Ca4Rh3 [C2/c, monoclinic], (3 1 -1) slab by ML-RPBE → E_ad of H using RPBE -0.69 eV
Sr3Al5 [Cmcm, orthorhombic], (1 1 0) slab by ML-r²SCAN → r²SCAN adsorption energy of S -2.77 eV
Zn3BeSi2O8 [C2, monoclinic], (1 0 0) slab by ML-RPBE → E_ad of N using RPBE 2.87 eV
Yb9ScSi15GeIr [Pnma, orthorhombic], (1 0 1) slab by ML-RPBE → E_ad of H using RPBE -0.53 eV
ReTaO6 [R-3, rhombohedral], (01-12) slab by an ML model of the study of adsorption in HSE06+D4 (starting from r2SCAN's structures) → adsorption energy ΔE_H calculated with HSE06+D4 -0.76 eV
NSb [P63mc], (10-10) surface by ML-r²SCAN → r²SCAN adsorption energy of C 3.95 eV
TlSc3S5 [Pnma, orthorhombic], (0 0 1) slab by an ML model of the study of adsorption in HSE06+D4 (starting from r2SCAN's structures) → adsorption energy ΔE_H calculated with HSE06+D4 0.91 eV
chalcopyrite silver aluminum telluride, (1 1 0) slab by an ML model of the study of adsorption in HSE06 (starting from r2SCAN's structures) → ΔE_ads(OH) at the HSE06 level 0.09 eV
Cr2Hg3GeTe3Se6 [P-6m2, hexagonal], (10-11) slab by ML-RPBE → E_ad of H using RPBE -0.05 eV
ordered In2Cu4SnSe0.5S3.5 [P4/mmm, tetragonal], (1 1 0) slab by ML-RPBE → adsorption energy of CO calculated with the RPBE functional -0.43 eV
LiZn3C4 [C2/m, monoclinic], (1 0 -1) slab by ML-RPBE → E_ad of H using RPBE 0.06 eV
Y2Ag2Au [Cmmm, orthorhombic], (0 1 0) slab by an ML model of the study of adsorption in HSE06+D4 (starting from r2SCAN's structures) → adsorption energy ΔE_N calculated with HSE06+D4 -1.51 eV
ZnSnSi2O6 [C2/c, monoclinic], (5 1 -1) slab by ML-r²SCAN → ΔE_OOH* (r2SCAN) 3.78 eV
NiMoO4 [C2/m], (110) surface by ML-r²SCAN → r²SCAN adsorption energy of H 0.03 eV
Ni7Rh4Te [P4/mmm, tetragonal], (0 0 1) slab by ML-RPBE → adsorption energy of OH calculated with the RPBE functional 1.15 eV
Ba4MnAl2B8Pd10 [C2/m, monoclinic], (3 1 -4) slab by ML-RPBE → adsorption energy of CH3 calculated with the RPBE functional 0.41 eV
Ta2InCd [P-6m2, hexagonal], (10-10) slab by ML-RPBE → E_ad of H using RPBE -0.64 eV
YPtAuZn [R3m, rhombohedral], (21-31) slab by ML-RPBE → adsorption energy of CO calculated with the RPBE functional -0.86 eV
Ni3Cr [P6_3/mmc, hexagonal], (10-10) slab by ML-RPBE → E_ad of N using RPBE -0.57 eV
Pd6Au5Sn [Immm, orthorhombic], (1 1 0) slab by ML-r²SCAN → r²SCAN adsorption energy of S -0.95 eV
RaCa(CO3)2 [Pmc2_1, orthorhombic], (0 1 0) slab by an ML model of the study of adsorption in HSE06+D4 (starting from r2SCAN's structures) → CO adsorption energy (HSE06+D4) -0.31 eV
RhGa6 [Ccce], (010) surface by ML-r²SCAN → r²SCAN adsorption energy of S -1.08 eV
Y3ScSi2Ge5 [P2/m, monoclinic], (0 1 0) slab by ML-BEEF-vdW, on RPBE's structures → ΔE_HCOO* (BEEF-vdW) -2.55 eV
K2Y3BO4N2 [R-3m, rhombohedral], (1 0 0) slab by an ML model of the study of adsorption in HSE06+D4 (starting from r2SCAN's structures) → adsorption energy ΔE_F calculated with HSE06+D4 -0.82 eV
Pt5GaGe [P4/mmm, tetragonal], (1 1 2) slab by an ML model of the study of adsorption in HSE06 (starting from r2SCAN's structures) → E_ads(H) from HSE06 -0.77 eV
YTa3Ga2 [Immm, orthorhombic], (0 1 1) slab by ML-RPBE → E_ad of Cl using RPBE -2.39 eV
MgAl2ZnGe2N6 [Pnma], (001) surface by ML-r²SCAN → ΔE_NH3* (r2SCAN) -1.52 eV
SrPd2Sn [P63/mmc], (10-10) surface by ML-r²SCAN → r²SCAN adsorption energy of S -2.13 eV
Ag2TiTeO6 [R-3, rhombohedral], (11-23) slab by ML-RPBE → adsorption energy of COOH calculated with the RPBE functional -0.39 eV
SrPtCu2 [Cmcm], (110) surface by ML-r²SCAN → ΔE_OH* (r2SCAN) -1.52 eV
Li3CoMnO5 [C2/m, monoclinic], (1 0 0) slab by ML-r²SCAN → r²SCAN adsorption energy of Cl -0.31 eV
Ho2SrGe2 [P4/mbm, tetragonal], (1 0 1) slab by an ML model of the study of adsorption in HSE06+D4 (starting from r2SCAN's structures) → CH3 adsorption energy (HSE06+D4) -0.28 eV